Machine-learning estimates for possibly hypothetical materials (not calculations).

ZrNi₂Si₂/Si(111) by ML-r2SCAN with HSE06 band edges (remark: this method failed a lab check) => electron barrier height 0.50 eV
ErSb/4H-SiC(0001̄) by ML-r2SCAN with HSE06 band edges (remark: this method failed a lab check; 4f levels left out) => electron barrier height 2.33 eV
Ta3B4 on Si(111) by ML-r2SCAN with HSE06 band edges (remark: this method failed a lab check) => electron barrier height 0.55 eV
VP on SiGe(001) by ML-r2SCAN with HSE06 band edges (remark: this method failed a lab check) => electron barrier height 0.74 eV